Output of a DFT surrogate for real and hypothetical materials:

When Nb₆Si₅Cu in No. 71 is calculated with ML-DFT (r2SCAN), the lightness (L*) is 76.5. When Ga₂HfGe in No. 119 is calculated with ML-DFT (r2SCAN), the lightness (L*) is 81.6. We ran ML-DFT (r2SCAN) on Ir₂CrTa in No. 51 and found that its lightness (L*) is 79.6. When HgCrScY in No. 189 is calculated with ML-DFT (r2SCAN), the lightness (L*) is 74.1. We ran ML-DFT (r2SCAN) on RhNb₆Ti in No. 65 and found that its lightness (L*) is 84.3. We ran ML-DFT (r2SCAN) on ZnCe₃ in No. 221 and found that its lightness (L*) is 86.0. We ran ML-DFT (r2SCAN) on ZnMgLaSr in No. 216 and found that its lightness (L*) is 83.0. We ran ML-DFT (r2SCAN) on Ag₉Sc₂Ge in No. 123 and found that its lightness (L*) is 81.9. We ran ML-r²SCAN+rVV10 on Be₂Ba₅Sb₅F in No. 38 and found that its lightness (L*) is 66.4. We ran ML-DFT (r2SCAN) on Sn₆Ti₆Sc in No. 191 and found that its lightness (L*) is 74.5. When ReW₇C₈ in No. 187 is calculated with ML-DFT (r2SCAN), the lightness (L*) is 73.2. We ran ML-DFT (r2SCAN) on La₆Ge₅In in No. 71 and found that its lightness (L*) is 75.6. We ran ML-DFT (r2SCAN) on ZrLu₃N₄ in No. 65 and found that its lightness (L*) is 39.1. When Hf₃BTe₃ in No. 11 is calculated with ML-r²SCAN+rVV10, the lightness (L*) is 68.5. We ran ML-DFT (r2SCAN) on Pt₂₄Pd₄Ni₄CoBa₇ in No. 166 and found that its lightness (L*) is 81.1. We ran ML-DFT (r2SCAN) on Ga₂PtY₂ in No. 194 and found that its lightness (L*) is 76.0.